Estimates, from a fitted model

Columns: ML-estimated Knoop hardness [GPa]; ML-estimated highest Γ-point phonon frequency [meV]; ML-estimated formation enthalpy [eV/atom]; ML-estimated bulk modulus [GPa]; ML-estimated atomic volume [Å³]
PrAgSb1.96N0.04 2.2 23 -0.75 71 25.3
Nb2PtC 6.8 75 -0.65 257 13.93
Ti0.82Nb0.1Sn1.07Sb0.01 4.2 36 -0.41 104 20.0
YTbDyHoErIr5 4.6 30 -0.80 136 20.0
AsIrPd 3.7 33 -0.35 197 14.89
Ti0.205Hf0.615V0.1Tl1.08 2.3 28 -0.10 91 21.7
Y0.1Al0.93La0.9Si0.98 4.7 52 -0.68 81 22.7
ZrTa9TiAu 7.6 31 -0.08 192 18.36
CaNi1.85Pt0.15P2 5.7 50 -0.89 121 14.37
Yb3CeAl9C10 12 100 -0.50 144 12.82
SrMgSb2 2.1 29 -0.80 39.6 30.3
CsK2Cl3 0.13 19 -2.28 17.2 34.1
LaDyAgS3 2.5 35 -1.90 64 22.9
In0.71Rh0.29 4.3 27 -0.40 103 20.3
Ta3OSe6 3.7 64 -1.04 52 21.9
Bi6O 0.56 27 -0.21 45.1 29.9
K12Bi4Se13 0.72 24 -1.04 16.4 33.4
Mn2FeCuH3 4.6 150 -0.04 100 8.60
SrAg2As2S6 (C2/c) 1.3 50 -0.56 33.0 22.8
Cd2CrAg5Ti2 1.9 30 -0.02 98 17.51
YSi4 7.1 58 -0.30 92 18.56
Bi1.37Sb0.5335P0.0165Pd 2.9 23 -0.28 76 23.9
Mg0.01Li2Cd0.99Ge 2.1 43 -0.34 47.6 16.29
LaNi2Bi2 2.5 24 -0.49 79 21.8